At the ML-r2SCAN+rVV10 with HSE06 band edges level, P-3m1 MgI2(0001) on P21 HfZrO4(001) [ferroelectric hafnia (100)] shows a valence band offset (MgI$_2$ relative to HfZrO$_4$) of 1.79 eV.
According to ML-r2SCAN+rVV10 with HSE06 band edges, the argon (100)/monoclinic bismuth vanadate (010) heterojunction has a valence band offset (Ar relative to BiVO$_4$) of -3.18 eV.
According to ML-r2SCAN+rVV10 with HSE06 band edges, the lead selenide (110)/gallium(II) sulfide (0001) heterojunction has a valence band offset (PbSe relative to GaS) of 1.44 eV.
According to ML-r2SCAN+rVV10 with HSE06 band edges, Pbcn BiVO4(010) on P-43m Cu3VS4(100) has a valence band offset (BiVO$_4$ relative to Cu$_3$VS$_4$) of -2.37 eV.
According to ML-r2SCAN+rVV10 with HSE06 band edges, the lead fluoride (111)/zinc selenide (111)B heterojunction, fit 2 has a valence band offset (PbF$_2$ relative to ZnSe) of -2.24 eV.
According to ML-r2SCAN+rVV10 with HSE06 band edges, the potassium chloride (100)/barium hydride (100) heterojunction has a valence band offset (KCl relative to BaH$_2$) of -2.66 eV.
According to ML-r2SCAN+rVV10 with HSE06 band edges, the AgScSe$_2$ (10-12)/gallium arsenide (110) heterojunction has a valence band offset (AgScSe$_2$ relative to GaAs) of -0.27 eV.
According to ML-r2SCAN+rVV10 with HSE06 band edges, the Te$_3$SeO$_8$ (001)/cubic iridium trifluoride (100) heterojunction, fit 2 has a valence band offset (Te$_3$SeO$_8$ relative to IrF$_3$) of -1.04 eV.
At the ML-r2SCAN+rVV10 with HSE06 band edges level, the Sr$_3$BiN (110)/boron arsenide (110) heterojunction shows a valence band offset (Sr$_3$BiN relative to BAs) of 0.88 eV.
At the ML-r2SCAN+rVV10 with HSE06 band edges level, the tungsten disulfide (0001)/aluminum arsenate (0001) heterojunction shows a valence band offset (WS$_2$ relative to AlAsO$_4$) of 3.42 eV.
According to ML-r2SCAN+rVV10 with HSE06 band edges, the zinc orthostannate (100) [spinel (110)]/Y$_2$MoO$_6$ (010) heterojunction, fit 2 has a valence band offset (Zn$_2$SnO$_4$ relative to Y$_2$MoO$_6$) of 0.28 eV.
At the ML-r2SCAN+rVV10 with HSE06 band edges level, I-42d CuAlSe2(101) on P-3m1 La2O2Se(0001) shows a valence band offset (CuAlSe$_2$ relative to La$_2$O$_2$Se) of 0.19 eV.